Rough figures, taken from calculations and perturbed at random

Formula; Space group; Case; Method; Hopping barrier for long-range diffusion (within the (0 0 1) plane) [eV]
La2O3; P-3m1; hafnium migration by the vacancy mechanism, hexagonal, on La's site, paired with a vacancy of La, charge -2; approximate r2SCAN; 1.82